# Approximate values from a learned model for materials that may not exist (not simulated directly)

Calculations on Va_S in dipotassium monosulfide (No. 225) with ML-DD-RSH-CAM (remark: further charges may be stable) yield a donor level (+/0) above E_v of 3.65 eV.